Compound; Space group; System; Theory; Remark; Result
C₆H₈GaKN₄; Cmc2₁, no. 36; -; ML-HSE06; -; clamped-ion dielectric permittivity ε(∞) 2.42
O7 Sr1 Tl4; Pmn2₁, no. 31; La on the Sr site (La_Sr), growth conditions giving the lowest defect formation energy; ML-r2SCAN with HSE06 band edges; further charges may be stable; midgap formation energy -1.03 eV
Pt3Y on amorphous ZrO2; -; -; ML-r²SCAN; "a learned potential made the glass; this method failed a lab check"; effective work function of the metal on the dielectric 4.41 eV
Rh4PdPt3; P4mm; (001) surface; ML-RPBE; -; E_ads(H) from RPBE -0.34 eV
P63/mmc Ti(0001) on Fm-3m Rb2PbCl6(110); -; -; ML-r2SCAN+rVV10; this method failed a lab check; separation work 3.35 J m-2
Fm-3m PbF2(110) on P63/mmc SrCuAs(10-12), fit 2; -; -; ML-r2SCAN+rVV10 with HSE06 band edges; -; VBM of the film relative to the substrate -4.26 eV
Al1 O6 P1 Sr1; P1, no. 1; -; ML-HSEsol; -; estimated VBM–CBM gap 5.95 eV
amorphous Hf-Ta-Ti-Si-O (cation ratio Hf:Ta:Ti:Si = 47:23:17:13); -; -; ML-r2SCAN+rVV10; a learned potential made the glass; elastic modulus (E) 115 GPa
Ca1 F2; P4₂/mnm, no. 136; -; ML-r²SCAN; -; static dielectric constant 6.09
(301) Ca1 Cu2 La2 O6 surface; I4/mmm, no. 139; from the bulk band edges; ML-r²SCAN; -; ionisation energy 4.50 eV
(010) Cl5 O6 Si2 Y3 surface; C2/m, no. 12; -; ML-r²SCAN; -; ionisation energy 7.73 eV
Co2 La4 Mg5; P2/m, no. 10; -; ML-r²SCAN; -; compression modulus 35.0 GPa
Ag2 La3 Mn4 Zn2; Immm, no. 71; -; ML-r²SCAN; -; bulk resistivity at room temperature 133 μΩ·cm
amorphous Al-Sc-Ti-Si-O (cation ratio Al:Sc:Ti:Si = 48:37:8:7); -; -; an ML model of a learned potential; -; density 3.28 g/cc
Ge1 O1 Sr3; P4₁2₁2, no. 92; -; ML-r²SCAN; without LO-TO splitting; highest optical phonon frequency at Γ 349 1/cm
(001) Au3 C3 Ca4 S2 surface; C2/m, no. 12; -; ML-r²SCAN; -; work function Φ 4.22 eV